Estimates for ideal, clean interfaces

| compound | theory | remark | work of separation [J/m²] |
|---|---|---|---|
| ZrAl₃(001) [I4/mmm]/TiRu(110) [Pm-3m] junction | ML-estimated r2SCAN+rVV10 | - | 3.96 |
| I4/mmm Mn2Au(001) on Pbcn V2C(111) | ML-estimated r2SCAN+rVV10 | - | 4.03 |
| Co(10-10) [P6₃/mmc]/InI(111) [Cmcm] junction | ML-estimated r2SCAN+rVV10 | this method failed a lab check: work of separation | 1.27 |
| Y(0001) on W2C(111) (ζ-Fe2N structure) | ML-estimated r2SCAN+rVV10 | this method has passed no lab check, and failed one on pairs that react | 3.42 |
| Pd(111) [Fm-3m]/CaAg(001) [Cmcm] junction | ML-estimated r2SCAN+rVV10 | - | 3.07 |
| ZrSi₂(010) [Cmcm]/NbP(001) [I4₁md] junction | ML-estimated r2SCAN+rVV10 | - | 4.53 |
| Al(111) [Fm-3m]/VTc(111) [Pm-3m] junction | ML-estimated r2SCAN+rVV10 | - | 4.71 |
| AgMg(110) deposited on C-terminated Ti₃AlC(001) | ML-estimated r2SCAN+rVV10 | this method has passed no lab check, and failed one on pairs that react | 2.02 |
| TiAlN₂(001) [P4/mmm] [rock salt (100)]/Sr₂In₂O₅(100) [Ima2] junction | ML-estimated r2SCAN+rVV10 | this method failed a lab check: work of separation | 3.49 |
| Ca(001) deposited on Zr-terminated SrZrO₃(101) | ML-estimated r2SCAN+rVV10 | this method failed a lab check: a work of adhesion's change between two substrates | 1.11 |
| I4/mcm Mo5Ge3(101) on Cmc21 Si2N2O(100) | ML-estimated r2SCAN+rVV10 | this method failed a lab check: work of separation | 2.99 |
| Pd(111) deposited on NiSi₂(111) | ML-estimated r2SCAN+rVV10 | this method has passed no lab check, and failed one on pairs that react | 4.16 |